Estimated by a model fitted to DFT

Crystal & Case & Theory & Result \\
\hline
baddeleyite-type hafnium oxide & nitrogen incorporated on the oxygen sublattice paired with scandium incorporated on the hafnium sublattice (N_O–Sc_Hf) & surrogate HSE06 hybrid DFT & binding energy (positive if they attract) (N_O(+2) + Sc_Hf(-1) → N_O–Sc_Hf(+1)) 0.81 eV \\
4H-silicon carbide & phosphorus incorporated on the carbon sublattice paired with a lithium interstitial (P_C–Liᵢ) & ML-estimated HSE06 hybrid DFT & binding energy (positive if they attract) (P_C(+1) + Li_i(-1) → P_C–Li_i(0)) 0.9 eV \\
α-gallium nitride & arsenic incorporated on the gallium sublattice paired with a nitrogen vacancy defect (As_Ga–Vac_N) & ML-estimated HSE06 hybrid DFT & binding energy (positive if they attract) (As_Ga(+2) + v_N(+1) → As_Ga–v_N(+3)) -0.56 eV \\